# Neural-network predictions for materials that may not exist

| formula | space group | theory | bulk modulus [GPa] |
|---|---|---|---|
| La5Pd2Ga | I4/mcm, No. 140 | ML-DFT-r2SCAN | 48.9 |